Surrogate-model predictions

1. cubic Laves phase YRh₂(100) deposited on cubic ZnS(100): ML-predicted r2SCAN+rVV10 (remark: this method failed a lab check: work of separation) interfacial work of separation 2.87 J m⁻²
2. TiAl(101) on Ni2Si(100) (Co2Si structure): ML-predicted r2SCAN+rVV10 (remark: this method has passed no lab check, and failed one on pairs that react) interfacial work of separation 3.71 J m⁻²
3. cubic Ni₃Ge(111) deposited on rhombohedral MgTiO₃(0001): ML-predicted r2SCAN+rVV10 (remark: this method failed a lab check: work of separation) interfacial work of separation 0.81 J m⁻²
4. orthorhombic SrSn(001) deposited on hexagonal Co(0001): ML-predicted r2SCAN+rVV10 interfacial work of separation 1.89 J m⁻²
5. P6422 TaSi2(10-11) on P42/mnm SnO2(100): ML-predicted r2SCAN+rVV10 (remark: this method failed a lab check: work of separation) interfacial work of separation 2.43 J m⁻²
6. F-43m GaSb(110) on Fm-3m Cs2PbCl6(110): ML-predicted r2SCAN+rVV10 interfacial work of separation 0.74 J m⁻²
7. hexagonal Ti(0001) deposited on tetragonal RbN₃(001): ML-predicted r2SCAN+rVV10 (remark: this method failed a lab check: work of separation) interfacial work of separation 2.61 J m⁻²
8. A15 W(111) deposited on tetragonal ZrSiSe(001): ML-predicted r2SCAN+rVV10 interfacial work of separation 1.97 J m⁻²
9. interface between Pb(111) and Sr-terminated SrHfO₃(101): ML-predicted r2SCAN+rVV10 (remark: this method failed a lab check: a work of adhesion's change between two substrates) interfacial work of separation 0.54 J m⁻²
10. C49 ZrSi₂(010) deposited on L-Mg₂NF(001): ML-predicted r2SCAN+rVV10 (remark: this method failed a lab check: work of separation) interfacial work of separation 1.35 J m⁻²
11. ζ-Fe2N-type V₂C(110) deposited on orthorhombic Fe₃Al₂Si₄(010): ML-predicted r2SCAN+rVV10 interfacial work of separation 4.83 J m⁻²
12. monoclinic Pt₆Si₅(001) deposited on zircon-type CaCrO₄(110): ML-predicted r2SCAN+rVV10 (remark: this method failed a lab check: work of separation) interfacial work of separation 0.98 J m⁻²
13. anti-Ruddlesden-Popper Na₄OI₂(001) deposited on cubic pyrochlore Ca₂Ta₂O₇(100): ML-predicted r2SCAN+rVV10 interfacial work of separation 0.45 J m⁻²
14. I-4 Ti3Ge(101) on Pm-3m YPd3(111): ML-predicted r2SCAN+rVV10 interfacial work of separation 3.17 J m⁻²
15. orthorhombic HfSi₂(010) deposited on cubic YZn(100): ML-predicted r2SCAN+rVV10 interfacial work of separation 3.92 J m⁻²
16. P6222 NbSi2(10-10) on Pm-3m MgAu(100): ML-predicted r2SCAN+rVV10 interfacial work of separation 2.49 J m⁻²